According to ML-DFT-r2SCAN, a V_Ge⁰ center in Al2 Ca3 Ge2 in Immm, #71 (Ge-rich conditions) has a defect formation energy of 2.9 eV.
According to ML-r2SCAN+rVV10 with HSE06 band edges, hexagonal CaIn2P2(10-10) on an orthorhombic BaZnF4(010) substrate has a valence band discontinuity ΔEv (positive if higher in CaIn2P2) of 6.3 eV.
According to ML-DFT-r2SCAN, Na2 Sb1 Sc1 Te4(11-1) in P2/m, #10 (from the bulk band edges) has an IP of 4.7 eV.
According to ML-r2SCAN+D3, As41Sb10Se49 glass (remark: a learned potential made the glass) has a formation energy per atom of 0.0 eV atom⁻¹.
At the ML-DFT-r2SCAN level, Cu1 Th2(001) in I4/mcm, #140 shows a surface energy per unit area of 1.3 J m-2.
At the ML-r2SCAN+rVV10 level, Bi1 Hg1 Li2(100) in F-43m, #216 shows a surface energy per unit area of 0.5 J m-2.
At the ML-DFT-r2SCAN level, Cu9 Ga3 Pt4 Sb4 in P63/mmc, #194 shows a shear modulus G of 39 GPa.
At the ML-DFT-r2SCAN level, H32 Nb7 Pb1 Si8 in I-42m, #121 shows a shear modulus G of 36 GPa.
According to ML-DFT-r2SCAN, Ga0.65In0.25Zn0.1O1.45 glass (remark: a learned potential made the glass) has a low-frequency dielectric constant of 13.
At the ML-DFT-HSE06 level, O7 Sm3 V1 in P21/c, #14 (remark: 4f levels left out) shows a predicted VBM–CBM gap of 3.7 eV.
At the ML-DFT-r2SCAN level, Ca1 Fe2 Pt1(010) in Cmcm, #63 shows a surface energy per unit area of 0.9 J m-2.
According to ML-r2SCAN with hybrid band edges, amorphous Ta0.7Ga0.3O1.34N0.57 on InAs (remark: a learned potential made the glass; this method failed a lab check) has a conduction band discontinuity ΔEc (positive if higher in Ta0.7Ga0.3O1.34N0.57) of 2.2 eV.
According to ML-DFT-r2SCAN, a dilute Mg solute in Mn in I-43m, #217 has an E_sol relative to the pure solute element of 0.2 eV.
According to ML-DFT-r2SCAN, a dilute Te solute in Zr in P63/mmc has an E_sol relative to the pure solute element of -1.1 eV.
According to ML-DFT-r2SCAN, a PtSn/GaAs(001) stack has an interface energy of 0.9 J m-2.
According to ML-r2SCAN+rVV10, Ag37Sb23Se40 glass (remark: a learned potential made the glass) has a formation energy per atom of -0.1 eV atom⁻¹.